These calculated values have been blurred a little, so none is exact

formula & symmetry & case & method & result \\
\hline
c-silicon & - & In$_{\mathrm{Si}}$–V$_{\mathrm{Si}}$ pair & approximate hybrid DFT (HSE06) & pair binding energy ((In$_{\mathrm{Si}}$-V$_{\mathrm{Si}}$)$^{•}$ formed from In$_{\mathrm{Si}}^{×}$ + V$_{\mathrm{Si}}^{•}$, positive = bound) 2.47 eV \\
HfO2 & Pca21 & C on O's site next to Mg on Hf's site & approximate hybrid DFT (HSE06) & pair binding energy ((C$_{\mathrm{O}}$-Mg$_{\mathrm{Hf}}$)′ formed from C$_{\mathrm{O}}^{•}$ + Mg$_{\mathrm{Hf}}$′′, positive = bound) 1.24 eV \\